Values estimated by a neural network (not simulated directly)

compound  functional  remark  modulus of elasticity in tension [GPa]
a-In–Ge–Te (28 at.% In, 34 at.% Ge and 38 at.% Te)  ML-r2SCAN+rVV10  a learned potential made the glass  37.5